Surrogate-model predictions

Calculations on Hfᵢ diffusion in zinc-blende boron monoarsenide (+1 charge state) with surrogate r2SCAN yield a migration barrier of 2.9 eV.

With estimated HSE06, we obtain for Ag on Si's site next to interstitial Cr in diamond cubic Si (space group Fd-3m) a pairing energy (energy cost of separating the pair) for Ag_Si (q = -1) + Crᵢ (q = +1) ⇌ (Ag_Si-Crᵢ) (q = 0) of 1.41 eV.

With ML-estimated HSE06, we obtain for Ti_C–O_C in 4H-carborundum a pairing energy (energy cost of separating the pair) for O_C (q = +2) + Ti_C (q = 0) ⇌ (O_C-Ti_C) (q = +2) of 0.72 eV.

With ML-predicted HSE06, we obtain for Sc on Hf's site next to Ta on Hf's site in HfO2 (space group Pca21) a pairing energy (energy cost of separating the pair) for Sc_Hf (q = -1) + Ta_Hf (q = -1) ⇌ (Sc_Hf-Ta_Hf) (q = -2) of -0.11 eV.

Calculations on Mn on Zr's site next to Ta on Zr's site in monoclinic ZrO2 (space group P21/c) with ML-predicted HSE06 yield a pairing energy (energy cost of separating the pair) for neutral defects of 2.87 eV.

Calculations on O_Ga–F_O in beta-gallia with surrogate HSE06 yield a pairing energy (energy cost of separating the pair) for E_F at the CBM of 2.23 eV.

Calculations on Hᵢ–Y_Ga in wurtzite gallium(III) nitride with ML-estimated HSE06 yield a pairing energy (energy cost of separating the pair) for E_F at the CBM of 0.55 eV.

With estimated HSE06, we obtain for Nᵢ–Cᵢ in magnesia (MgO) (space group Fm3̄m, cubic) (remark: shallow levels aren't counted) a trap level E_t − E_v (+1/0) of 3.43 eV.

With ML-predicted HSE06, we obtain for Si_N–K_Si in beta-trisilicon tetranitride (space group P6₃/m, hexagonal) a pairing energy (energy cost of separating the pair) for neutral defects of 7.07 eV.

With surrogate HSE06, we obtain for Ge-vacancy-assisted migration of Ge-site O in diamond-cubic germanium (-2 charge state) a migration barrier of 1.26 eV.

With estimated HSE06, we obtain for Oᵢ–Zn_Ti in tetragonal strontium titanium oxide (space group I4/mcm, tetragonal) a pairing energy (energy cost of separating the pair) for neutral defects of 0.68 eV.

With ML-predicted HSE06, we obtain for Oᵢ–Hᵢ in zinc-blende gallium(III) arsenide (space group F4̄3m, cubic) a pairing energy (energy cost of separating the pair) for Hᵢ (q = -1) + Oᵢ (q = 0) ⇌ (Hᵢ-Oᵢ) (q = -1) of 0.28 eV.

Calculations on Moᵢ diffusion in bixbyite scandium(III) oxide (+3 charge state) with estimated r2SCAN yield a migration barrier of 2.21 eV.

Calculations on Niᵢ diffusion in zinc-blende ZnSe (+2 charge state) with surrogate r2SCAN yield a migration barrier of 0.55 eV.

With estimated HSE06, we obtain for Niᵢ–N_B in hexagonal boron nitride a pairing energy (energy cost of separating the pair) for N_B (q = 0) + Niᵢ (q = +1) ⇌ (N_B-Niᵢ) (q = +1) of 1.53 eV.

Calculations on Siᵢ–Zr_Si in quartz (silicon dioxide) (space group P3₂21, trigonal) with ML-predicted HSE06 (remark: shallow levels aren't counted) yield a trap level E_t − E_v (+3/+2) of 0.12 eV.

Calculations on Ag on Al's site next to Ti on Al's site in α-Al2O3 (space group R-3c) with ML-predicted HSE06 yield a pairing energy (energy cost of separating the pair) for neutral defects of 3.59 eV.

With ML-estimated HSE06, we obtain for Feᵢ–C_Si in zinc-blende Si₀.₅Ge₀.₅ (compositionally ordered alloy) (remark: shallow levels aren't counted) a trap level E_t − E_v (+1/0) of 0.59 eV.

Calculations on Zn_Ga–Na_Zn in indium gallium zinc oxide (InGaZnO₄) (space group P2/m, monoclinic) (compositionally ordered alloy) with ML-estimated HSE06 yield a pairing energy (energy cost of separating the pair) for Na_Zn (q = 0) + Zn_Ga (q = 0) ⇌ (Na_Zn-Zn_Ga) (q = 0) of 0.25 eV.

With surrogate HSE06, we obtain for a vacancy of Se next to interstitial Fe in 2H-WSe2 (space group P63/mmc) (remark: shallow levels aren't counted) a trap level E_t − E_v (+1/0) of 0.73 eV.

With estimated r2SCAN, we obtain for O-vacancy-assisted migration of O-site C in zircon-type ZrSiO₄ (neutral) a migration barrier of 2.29 eV.

With ML-predicted HSE06, we obtain for Ta_Si–Mg_Si in sinoite (disilicon dinitride oxide) a pairing energy (energy cost of separating the pair) for Mg_Si (q = -1) + Ta_Si (q = +1) ⇌ (Mg_Si-Ta_Si) (q = 0) of 1.3 eV.

With ML-predicted HSE06, we obtain for La on In's site next to S on P's site in zinc-blende InP (space group F-43m) a pairing energy (energy cost of separating the pair) for La_In (q = 0) + S_P (q = +1) ⇌ (La_In-S_P) (q = +1) of 0.15 eV.

With surrogate HSE06, we obtain for Be migration by the interstitial mechanism in Y3Al5O12 (space group Ia-3d) (garnet, charge +2) a migration barrier of 0.87 eV.